Values estimated by a neural network for materials that may not exist (not simulated directly):

Q: What does ML-DFT-r2SCAN give for Mn3Ir in P4/mmm?
A: The maximum local moment m_max is 3.77 μB.